Crystal & Symmetry & Case & Method & Remark & Transition level above valence band (+1/0) [eV] \\
\hline
SiO$_2$ (silica) & #140 & oxygen vacancy & ML-DD-RSH-CAM & further charges may be stable & 4.35 \\
PtS (platinum(II) sulfide) & #84 & bromine-for-sulfur substitution & ML-hybrid DFT (HSE06) & further charges may be stable & 1.22 \\
MgSiSbAs & Cc & In on Mg's site & ML-hybrid DFT (HSE06) & further charges may be stable & 1.41 \\
CuZnO$_2$ & #194 & native zinc interstitial & ML-r2SCAN with HSE06 band edges & further charges may be stable & 1.74 \\
InAl$_2$Sb$_3$ & #9 & native aluminum interstitial & ML-hybrid DFT (HSE06) & further charges may be stable & 1.62 \\
Ba$_3$Al$_2$F$_{12}$ & #58 & silicon-for-aluminum substitution & ML-r2SCAN with HSE06 band edges & further charges may be stable & 7.39 \\
Si & Fd-3m & interstitial H & ML-DFT (r2SCAN) & further charges may be stable & 0.72 \\
Cs$_4$Mg$_3$H$_{10}$ & #64 & strontium-for-cesium substitution & ML-hybrid DFT (HSE06) & further charges may be stable & 3.94 \\
SnV4O12 & P-1 & F on O's site & ML-r2SCAN+rVV10 with HSE06 band edges & further charges may be stable & 2.62 \\
CdV$_2$O$_6$ (cadmium metavanadate) & #12 & carbon-for-oxygen substitution & ML-hybrid DFT (HSE06) & further charges may be stable & 2.66 \\
Y$_3$TeNS$_2$ & #12 & tellurium vacancy & ML-DD-RSH-CAM & further charges may be stable & 2.09 \\
Sr$_2$CuGaO$_3$S & #129 & calcium-for-strontium substitution & ML-DD-RSH-CAM & further charges may be stable & 0.32 \\